## Cs2Ag2TiS4 (P4_2/mcm)
ML-r2SCAN and r2SCAN+rVV10 results
static dielectric constant: 7.5

## SrCrTeO6 (P-1)
ML-r2SCAN+U results
static dielectric constant: 12.2

## FeV2O6 (P-1)
ML-r2SCAN+U and HSE06 results
static dielectric constant: 16.0

## Rb2SnTe4 (P2_1/m)
ML-r2SCAN and r2SCAN+rVV10 results
static dielectric constant: 11.5

## CdBO2(OH) (P21/c)
ML-r2SCAN and HSE06 results
static dielectric constant: 7.5

## Gd9Te3S14O7 (P1)
ML-r2SCAN+U+rVV10, with HSE06's ε∞ results
static dielectric constant: 17.2

## AgRu(SeO4)2 (C2/m)
ML-r2SCAN and HSE06 results
static dielectric constant: 8.9

## AgCoS2 (R-3m)
ML-r²SCAN results
static dielectric constant: 12.4

## HgIn4Te7 (C2)
ML-HSEsol results
static dielectric constant: 13.1

## GdH2Br (R3m)
ML-r2SCAN and r2SCAN+rVV10 results
static dielectric constant: 11.1

## CuZrNbO5 (P21)
ML-HSE06 results
static dielectric constant: 18.4

## Hg8ZrTi7O24 (R3)
ML-PBEsol+U results
static dielectric constant: 76